Al4IrF15 (R-3c) was studied in ML-DFT (r2SCAN), where its electronic permittivity equals 2.14.